Near room temperature, the ML-estimated atomic volume of Zr2Al3Ru is 17.03 Å³ per atom.

The ML-estimated volume per atom of PbP$_2$I$_4$O$_4$ is 27.6 Å³.